Output of a DFT surrogate.

## CaRh4Mg2 [P42/mnm]
ML-r2SCAN results
shear modulus: 44.0 GPa

## amorphous Ti79Mo12Zr9 oxide
ML-r²SCAN+rVV10 results
remark: a learned potential made the glass
density: 4.32 g/cm³

## orthorhombic LaInO₃(001)/trigonal La₂O₃(0001) heterojunction
ML-r²SCAN+rVV10 with HSE06 band edges results
valence offset (film less substrate): 0.02 eV

## MgCd₅Be₄S₁₀ [Cm], (110)-oriented surface
ML-r2SCAN results
surface energy: 0.50 J/m2